Predictions of a model fitted to DFT for known or invented materials

According to ML-r²SCAN, Ba₄P₃ (space group #20) has a modulus of elasticity in shear of 16.6 GPa.